Machine-learning estimates for possibly hypothetical materials.

According to ML-r2SCAN+rVV10, Cu2GeS3(010) deposited on PtSe(010) [Cmcm] has a shortest interfacial contact distance of 2.39 Å. According to ML-r2SCAN+rVV10, tetragonal BaTiO3(100) deposited on PbSb2O6(10-11) has a shortest interfacial contact distance of 1.89 Å. According to ML-r2SCAN+rVV10, LaGa2(10-11) deposited on Co2Si(001) has a shortest interfacial contact distance of 2.28 Å. According to ML-r2SCAN+rVV10, TaO2(110) deposited on AlAs(110), coincidence cell 2 has a shortest interfacial contact distance of 1.78 Å. According to ML-r2SCAN+rVV10, P63/mmc MnSb(10-10) on P6/mmm Li3N(10-10) has a shortest interfacial contact distance of 2.12 Å. At the ML-r2SCAN+rVV10 level, Pm-3m LaAlO3(110) on R-3m RbLaO2(10-14) shows a shortest interfacial contact distance of 2.23 Å. According to ML-r2SCAN+rVV10, Ca2Sn(100) deposited on AlN(10-10) has a shortest interfacial contact distance of 2.35 Å. At the ML-r2SCAN+rVV10 level, TmTl(110) deposited on cubic C(110), coincidence cell 3 shows a shortest interfacial contact distance of 2.27 Å.